Source of all values: a machine-learned model estimating the named method's output, not calculations or measurements. Some random noise has been added.

We consider a complex of the Sc_i defect and the Mg-on-Ca substitution at nearest-neighbour separation in CaF2, for which the ML-estimated HSE06 neutral complex binding energy is about 1.8 eV.
Turning to the nearest-neighbour configuration of Ti on the Ga sublattice and an interstitial Co atom in zinc-blende GaP, the ML-estimated HSE06 association energy (energy released on pairing, with all species neutral) amounts to 1.0 eV.
The neutral complex binding energy obtained with ML-estimated HSE06 for zinc-blende ZnSe containing substitutional Br on the Se site and interstitial Mo as nearest neighbours is -0.27 eV.
Next is an interstitial S atom paired with the Nb interstitial at nearest-neighbour distance in polar orthorhombic HfO2, where ML-estimated HSE06 puts the pairing energy (isolated neutral defects minus neutral pair, positive if bound) at about 5.26 eV.
Question: For Al at a site normally held by La and Te at a site normally held by O side by side in hexagonal La2O3, what is the neutral binding energy (referenced to the two isolated neutral defects, positive if pairing is favoured) in ML-estimated HSE06? Answer: about 1.0 eV.
